Calculated results with some random noise added

| Crystal | System | Theory | Fixed-charge binding energy for C_Al(0) + Y_Al(0) → C_Al–Y_Al(0) [eV] |
|---|---|---|---|
| α-Al2O3 | substitutional C on the Al site with Y substituting for Al as its nearest neighbour | approximate HSE06 | 0.29 |